Estimates, from a fitted model

Columns: ML-estimated band gap [eV]; ML-estimated thermal conductivity [W m⁻¹ K⁻¹]; ML-estimated average atomic volume [Å³ per atom]; ML-estimated melting point [K]; ML-estimated bulk modulus [gigapascals]
P6$_{3}$mc Hg$_{0.92}$Co$_{0.08}$S: 1.48, 0.72, 24, 948, 52
P21/c NaS6Sb: 2.12, 1.05, 24, 638, 16.8
GeLi$_{2}$Se$_{4}$Sr: 2.54, 1.54, 24, 1217, 35.9
NaV3Cu5O13: 1.82, 1.91, 11.8, 1244, 86
Au$_{0.75}$Al$_{0.25}$Br: 2.89, 0.54, 28, 542, 16.9
P2/c InTaS4: 1.50, 1.94, 22, 1339, 45.9
GaAs$_{0.06}$P$_{0.94}$: 2.18, 37.5, 20, 1606, 85
Sc$_{0.46}$Al$_{0.54}$N: 4.01, 13.3, 11.2, 2386, 173
La6TeO12: 4.05, 2.37, 15.8, 2368, 134
In$_{0.001}$SeGe$_{0.999}$: 1.17, 1.97, 23, 890, 36.5
Cs$_{2}$I$_{6}$Pb: 1.69, 0.329, 46, 774, 10.5
Zn9In3As7O15: 2.38, 2.84, 15.8, 1353, 83
Ni$_{0.04}$Cu$_{0.96}$HIO$_{4}$: 2.45, 1.50, 12.5, 775, 40.3
CuSe$_{4}$TaTl$_{2}$: 1.67, 0.55, 27, 993, 23.6
Cs$_{2}$Sn$_{3}$Te$_{8}$Zn: 1.16, 0.481, 39, 858, 15.4
Pb$_{0.1}$Sn$_{0.9}$I$_{4}$: 2.09, 0.398, 46, 455, 9.1